Neither calculated nor measured, every value below is a machine-learned model's estimate of what the named method would find. Some random noise has been added.

Going by estimated r2SCAN, the minimum segregation energy (interface minus semiconductor interior, at the most favourable site) for a single Zn interstitial at the plane of contact between Lu3Si5 and Ge(111) (remark: an idealized interface) should be about -1.77 eV.
Estimated HSE06 predicts the Eb (> 0 is attractive) for neutral defects for a complex of a platinum substitutional and a hydrogen interstitial (Pt_{Ge}–H_{i}) in α-Ge to be 1.6 eV.
If estimated HSE06 is used for Cr at the Ge position paired with Al at the Ge position in zinc blende SiGe (an ordered alloy), the resulting binding energy Eb for neutral pair from neutral constituents (> 0 is attractive) is 0.31 eV.
According to estimated r2SCAN, the interface segregation energy for Be at a site normally held by Si at the junction of SixGe1−xO2 (x = 0.7) and Si(100) (remark: an idealized interface; a learned potential made the glass) equals -1.9 eV.
Property: work of separation after relaxation; system: a layer of Bi(0001) on a substrate of orthorhombic perovskite-structured LaScO3(010) with 1.3e15 atoms/cm² of O sandwiched between them (remark: this method failed a lab check: a work of adhesion's change between two substrates); estimated r²SCAN+rVV10 value: 1.6 J m⁻².
Our estimated HSE06 estimate of the pair binding energy (> 0 is attractive) for neutral defects for a defect pair of the vanadium interstitial and N replacing S in tungstenite (tungsten(IV) sulfide) (P6_3/mmc) is 2.9 eV.
For a vacancy decorated with two Al and one Zn on adjacent substitutional sites in Ge (remark: all defects neutral), the total cluster binding energy expected from estimated HSE06 is 2.11 eV.
Turning to Sn(100) bonded to Si3N4(0001) (β-silicon nitride type) with B impurities at 4.0e14 cm⁻² in between (remark: this method failed its lab check), the estimated r²SCAN+rVV10 relaxed interfacial work of separation amounts to 0.69 J m⁻².
For the binding energy for neutral defects (> 0 is attractive) for a vacancy on the silicon sublattice adjacent to a substitutional fluorine impurity at the germanium site in zinc-blende SiGe (compositionally ordered alloy), the estimated HSE06 value is 2.2 eV.
Based on estimated HSE06, the association energy for neutral pair from neutral constituents (positive = bound) for P on O's site next to interstitial O in Cu2O (Pn-3m) is estimated at about 0.4 eV.
Property: complex binding energy (energy released on pairing) for neutral defects; system: a complex of a Ru interstitial defect and a Zn interstitial defect in diamond-cubic germanium (Fd-3m); estimated HSE06 value: 1.35 eV.
[estimated r2SCAN] The energy of segregation (dopant at the optimal interface site minus dopant in the semiconductor) for the HfSn/Si(100) interface with Al occupying one Si site (remark: an idealized interface) is -1.4 eV.
Estimated HSE06 | a niobium–carbon defect pair (Nbᵢ–C_Te) in zinc-blende ZnTe | binding energy (positive if they attract) (between neutral defects) | about 3.56 eV
